Estimates, from a fitted model

Table. ML-estimated ionization energy [electronvolts].
PdPb2O4: 5.4
Eu0.8Sr0.2Te: 3.9
BaCaSF: 4.1
CsSe3 (P-1): 4.3
SrZnSF: 5.4
Sr3Ge7O16: 7.8